Neural-network predictions for known or invented materials.

ML-r2SCAN meta-GGA gives trigonal Ca2MgAlC (calcium magnesium aluminum carbide) (P-3m1) a wavelength of the reflectance dip of 489 nm. ML-r2SCAN meta-GGA predicts that rhombohedral Sr-Ca-Ga-Au compound Sr3Ca2Ga5Au5 (R-3m) has a wavelength of the reflectance dip of 555 nm.